| Crystal | Symmetry | System | Functional | Remark | Result |
|---|---|---|---|---|---|
| Bi6YLaTe12 | No. 9 | - | ML-r²SCAN shifted to the HSE06 gap | - | RI (long-wavelength limit) 4.28 |
| ordered Sr0.5Ba0.5Te | No. 123 | - | ML-r²SCAN+rVV10 | - | hole effective mass along the c axis 0.66 m_e |
| SrBaTeS | No. 160 | - | ML-r²SCAN+rVV10 and r²SCAN | - | Eb (hole polaron) 57 meV |
| melt-quenched amorphous SiO2-Nb2O5 (molar ratio 81:19) | - | - | ML-r²SCAN+rVV10 | a learned potential made the glass | mean bond length 1.733 Å |
| NaDyPO4F | No. 12 | - | ML-r2SCAN meta-GGA | - | C33 209 GPa |
| Cu5Al | No. 65 | - | ML-r2SCAN meta-GGA | - | vl 5.28 km/s |
| Ru8Fe3Ga16Sc6 | No. 61 | - | ML-r2SCAN meta-GGA | - | ε2^inter(5 eV) 10.6 |
| Ga2Ag2Te3Se | No. 5 | calculated at 300 K | ML-r²SCAN+rVV10 | - | thermal diffusivity of the lattice 0.68 mm²/s |